Neural-network predictions for real and hypothetical materials.

Crystal & Symmetry & System & Functional & Remark & Result \\
\hline
Mg$_2$TaIrO$_6$ & P2/m & - & ML-DFT (r2SCAN) & - & shear modulus 82 GPa \\
Lu$_2$(SeO$_3$)$_3$ & R3m & - & ML-r2SCAN+rVV10 & - & shear modulus 22 GPa \\
melt-quenched amorphous Si$_{0.32}$Zr$_{0.29}$Sr$_{0.26}$B$_{0.13}$O$_{0.769}$N$_{0.604}$ & - & - & ML-r2SCAN+rVV10 & a learned potential made the glass & formation energy -2.4 eV/atom \\
Pd$_8$AuGa$_2$(110) surface & C2/m & - & ML-DFT (r2SCAN) & - & work function 4.7 eV \\
Lu3Si5 on In2AsP(110) & - & - & ML-DFT (r2SCAN) & - & interface energy 0.0 J/m² \\
melt-quenched amorphous (SiO$_2$)$_{0.611}$(B$_2$O$_3$)$_{0.174}$(Al$_2$O$_3$)$_{0.111}$(Na$_2$O)$_{0.104}$ & - & - & ML-DFT (r2SCAN) & a learned potential made the glass & static dielectric constant 4.8 \\
Sc$_2$S$_3$ (scandium(III) sulfide) & P2$_1$/m & - & ML-r2SCAN+rVV10 & - & shear modulus 33 GPa \\
Te$_3$Pd$_8$Se$_4$S$_9$ & P-3m1 & - & ML-DFT (r2SCAN) & - & plasma frequency 2.2 eV \\
HfO(NO$_3$)$_2$ (hafnium oxynitrate) & P2$_1$/m & substitutional tantalum on the hafnium site, at the chemical potential limit most favorable to the defect & ML-r2SCAN with HSE06 band edges & further charges may be stable & formation energy with Fermi level in mid gap 1.3 eV \\
LuF$_3$ (lutetium fluoride) & R-3 & evaluated at temperature T = 300 K & ML-r2SCAN+U+rVV10 & - & isotopically pure lattice thermal conductivity 3 W/(m K) \\
BiCoO(SO$_4$) & P2$_1$/c & - & ML-r2SCAN+U & - & hole mass 8 m_e \\
RuP4 & C2/c & - & ML-DFT (r2SCAN) & - & mean linear thermal expansion at 300 K 5 ppm/K \\
Pb7Ni8TiBr8O48 & P1 & - & ML-hybrid DFT (HSE06) & - & energy of formation -0.5 eV per atom \\
Sr$_2$Pt$_4$SnAl$_3$ & P-4m2 & - & ML-DFT (r2SCAN) & - & energy of formation -1.0 eV per atom \\
SrCoAs$_2$O$_7$ & P2$_1$/c & - & ML-r2SCAN+U & - & mean electron mass 0.5 electron masses \\
1L-MoSSe (S side down) contacted by Tl(0001) & - & - & ML-r2SCAN+rVV10 with HSE06 band edges & this method failed a lab check & electron barrier 0.2 eV \\